Surrogate-model predictions

Q: What does ML-estimated HSE06 give for a C atom occupying a Si site paired with Sc in place of one Si atom in α-quartz SiO2?
A: The binding energy (positive if they attract) (C_Si(0) + Sc_Si(0) → C_Si–Sc_Si(0)) is 1.47 eV.

Task: estimate the surrogate HSE06 result for interstitial K in the first coordination shell of one Br atom in place of a host O atom in litharge-type SnO.
Answer: binding energy associated with Br_O(+1) + K_i(+1) → Br_O–K_i(+2) -0.21 eV

Q: What does estimated HSE06 give for the nearest-neighbour configuration of a single O interstitial and Li on the Hf sublattice in monoclinic HfO2 in P21/c?
A: The pair binding energy (Li_Hf(-3) + O_i(0) → Li_Hf–O_i(-3)) is 0.8 eV.

Task: estimate the estimated HSE06 result for a nearest-neighbor pair of an O_i interstitial and substitutional Y on the Zr sublattice in m-ZrO2.
Answer: defect-pair binding energy for Y_Zr(-1) + O_i(0) → Y_Zr–O_i(-1) 0.28 eV

Q: What does surrogate HSE06 give for tellurium on the arsenic site beside silicon replacing a gallium atom in zinc-blende GaAs?
A: The binding energy (attraction positive) for Si_Ga(+1) + Te_As(+1) → Si_Ga–Te_As(+2) is -0.51 eV.

Q: What does ML-predicted DFT-HSE06 give for a pair made of a vanadium-on-Si substitution and a vanadium-on-Si substitution in 4H-SiC in P6₃mc?
A: The binding energy (positive if they attract) (vanadium_Si(0) + vanadium_Si(+1) → vanadium_Si–vanadium_Si(+1)) is 0.33 eV.

Task: estimate the estimated HSE06 result for the 1NN complex of a single Li interstitial with one Co atom in an interstitial position in wurtzite GaN in P63mc.
Answer: binding energy of the pair in charge state +3 -0.76 eV

Q: What does ML-predicted HSE06 give for a single C interstitial with one Na atom in an interstitial position as its nearest neighbour in zircon, ZrSiO4?
A: The binding energy of the complex formed via C_i(+1) + Na_i(+1) → C_i–Na_i(+2) is -0.09 eV.

Task: estimate the ML-predicted HSE06 result for selenium at an oxygen site beside molybdenum at a gallium site in β-Ga2O3.
Answer: binding energy (positive if they attract) (Mo_Ga(0) + Se_O(0) → Mo_Ga–Se_O(0)) 0.16 eV

Q: What does ML-estimated HSE06 give for Na substituting for W paired with the Ge-on-W substitution at nearest-neighbour distance in bulk 2H-WS2?
A: The neutral binding energy is 0.83 eV.

Task: estimate the ML-HSE06 result for a nearest-neighbor pair of titanium at an aluminum site and tin in place of one aluminum atom in wurtzite AlN in P63mc.
Answer: energy gain upon Sn_Al(+1) + Ti_Al(0) → Sn_Al–Ti_Al(+1) 0.1 eV

Task: estimate the surrogate HSE06 result for Cu replacing a Zn atom paired with Hf substituting for Zn in wurtzite ZnO.
Answer: reaction energy gain for Cu_Zn(0) + Hf_Zn(+2) → Cu_Zn–Hf_Zn(+2) 0.14 eV

Q: What does ML-HSE06 give for an extra F atom between lattice sites as a nearest neighbour of Sn on the Ge sublattice in germanium?
A: The neutral binding energy is -0.01 eV.

Q: What does ML-predicted HSE06 give for a complex of C at a Zr site and a H atom at an interstitial site in HfZrO4 in Pc (an ordered alloy)?
A: The binding energy of the -1 complex is 2.42 eV.

Q: What does ML-estimated HSE06 give for indium on the titanium site paired with a vacancy on the oxygen site in anatase TiO2 in I41/amd?
A: The binding energy in the neutral charge state is 3.16 eV.

Task: estimate the ML-estimated HSE06 result for a nearest-neighbor pair of S replacing an O atom and Hf substituting for Ga in InGaZnO4 in P2/m (an ordered alloy).
Answer: pair binding energy for a Fermi level at the conduction band's bottom -0.2 eV

Q: What does ML-estimated HSE06 give for a nearest-neighbor pair of a Mn atom at an interstitial site and a vacant Ca site in fluorite CaF2?
A: The binding energy of the neutral pair is 10.45 eV.

Q: What does ML-HSE06 give for interstitial Cu directly beside the C_i defect in sapphire (Al2O3)?
A: The binding energy when E_F lies at the valence band's top is -3.18 eV.

Task: estimate the ML-estimated HSE06 result for Hf on Be's site next to a vacancy of Be in wurtzite BeO.
Answer: pair binding energy (Hf_Be(+2) + v_Be(-1) → Hf_Be–v_Be(+1)) 2.13 eV

Q: What does ML-predicted HSE06 give for the Si_O-Y_Sc pair in cubic Sc2O3 in Ia-3?
A: The E_B (neutral) is 0.28 eV.

Q: What does estimated HSE06 give for N occupying one O site in the first coordination shell of the Sc_La substitutional defect in A-La2O3?
A: The binding energy in the neutral charge state is 0.12 eV.

Q: What does surrogate HSE06 give for substitutional gallium on the silicon sublattice beside silver replacing a silicon atom in silicon?
A: The energy gain upon Ag_Si(+1) + Ga_Si(-1) → Ag_Si–Ga_Si(0) is 1.16 eV.

Task: estimate the ML-HSE06 result for a complex of Ag in place of one B atom and the B vacancy in bulk hexagonal BN.
Answer: E_B (neutral) 4.31 eV

Task: estimate the estimated HSE06 result for the nearest-neighbour pair of a single Na atom replacing Sr and Re occupying one Sr site in tetragonal SrTiO3.
Answer: pair binding energy for a Fermi level at mid-gap 0.12 eV

Task: estimate the surrogate HSE06 result for the first-neighbour pair formed by a vacant As site and W on the In sublattice in CuAu-type InGaAs2 (an ordered alloy).
Answer: binding energy (positive if they attract) (W_In(+1) + v_As(+1) + e⁻ → W_In–v_As(+1)) 0.18 eV

Task: estimate the ML-predicted HSE06 result for a single Cl atom replacing O next to In at a site normally held by Sn in rutile SnO2.
Answer: reaction energy gain for Cl_O(+2) + In_Sn(+1) → Cl_O–In_Sn(+3) 0.64 eV

Task: estimate the surrogate HSE06 result for a single Fe interstitial immediately neighbouring substitutional Ti on the Si site in HfSiO4 in I41/amd.
Answer: energy lowering upon pairing, Ti_Si(0) + Fe_i(+2) → Ti_Si–Fe_i(+2) 0.43 eV

Q: What does ML-HSE06 give for a single C atom replacing N and Sn on the Si sublattice on neighbouring sites in beta-Si3N4?
A: The binding energy of the complex formed via C_N(0) + Sn_Si(0) → C_N–Sn_Si(0) is 0.16 eV.

Task: estimate the surrogate HSE06 result for interstitial C next to interstitial F in bixbyite In2O3.
Answer: binding energy (positive if they attract) (Fermi level at the conduction band's bottom) 0.82 eV

Task: estimate the ML-estimated HSE06 result for a nearest-neighbor pair of a missing gallium atom and carbon at a gallium site in zinc-blende GaP in F-43m.
Answer: charge-neutral pair binding energy 2.1 eV

Q: What does ML-predicted HSE06 give for the Li_In-K_i pair in zinc-blende InP?
A: The binding energy evaluated at the valence band's top is 0.54 eV.

Q: What does surrogate HSE06 give for Zn substituting for Mg as a nearest neighbour of the Ba_Mg substitutional defect in rock-salt MgO?
A: The complex binding energy with E_F at the conduction band's bottom is 0.26 eV.